Machine-learning estimates, not calculations

crystal	theory	remark	work of separation [J/m²]
Fm-3m NaCl(100) on Pna21 ZnCl2(100)	estimated r2SCAN+rVV10	-	0.4
P4_2/mnm V8N(100) grown on F-43m GaAs(100)	estimated r2SCAN+rVV10	this method failed a lab check: work of separation	3.27
P6_3/mmc RhTe(10-10) grown on I4_1/amd CaCrO4(101)	estimated r2SCAN+rVV10	this method failed a lab check: work of separation	0.47
Fm-3m LaSe(100) on R3m NiS(11-20)	estimated r2SCAN+rVV10	-	1.97
Zr(0001) on Zr-ended Zr2SnC(0001) (211 MAX structure)	estimated r2SCAN+rVV10	this method has passed no lab check, and failed one on pairs that react	3.48
Pm-3m NbRh3(100) grown on I-4 Zr3Te(110)	estimated r2SCAN+rVV10	-	5.21
Ccce AuSn4(010) grown on Pm-3m SrZrO3(100)	estimated r2SCAN+rVV10	this method failed a lab check: work of separation	0.77
P6_3/mmc Os(10-11) grown on Pbam Ru5Si3(010)	estimated r2SCAN+rVV10	-	5.25
Cmcm TiSi2(001) grown on Cmcm YSi(010)	estimated r2SCAN+rVV10	-	1.94
I-4 Zr3Te(110) grown on Fd-3m Si(110)	estimated r2SCAN+rVV10	this method failed a lab check: work of separation	4.24
TiN(001) on YTaO4(−111) (M′-fergusonite structure)	estimated r2SCAN+rVV10	this method failed a lab check: a work of adhesion's change between two substrates	1.14
P2_1/m HfTe3(001) grown on Ibam Ti6Ge5(011)	estimated r2SCAN+rVV10	-	1.94
P-6m2 LiPd(0001) grown on P6/mmm MgB2(10-11)	estimated r2SCAN+rVV10	-	2.72
Fm-3m Ca(110) on Fm-3m Co2MnSi(110)	estimated r2SCAN+rVV10	-	2.29
R-3m PtCoO2(01-12) grown on R-3m SrCN2(11-20)	estimated r2SCAN+rVV10	this method failed a lab check: work of separation	1.53
I4/mmm Gd2BiO2(001) grown on I-4 ZnGa2Te4(100)	estimated r2SCAN+rVV10	this method failed a lab check: work of separation	1.57